monolayer ZrNCl on VSe2 | ML-r2SCAN+rVV10 with HSE06 band edges (remark: this method failed a lab check) | n-type SBH 0.60 eV
HfAl4O8 (C2/m) | ML-DFT (r2SCAN) | ε∞ (r2SCAN) 3.12